Formula; Space group; System; Theory; Remark; Result
a-Ge₀.₅₁Sc₀.₄₉O₁.₇₅₅; -; -; ML-r2SCAN meta-GGA; a learned potential made the glass; dielectric constant κ (static) 13
K₂Al₂O₉P₂ (1 -1 1); P-1, #2; from the bulk band edges; ML-HSE06 hybrid DFT; -; IP 8.4 eV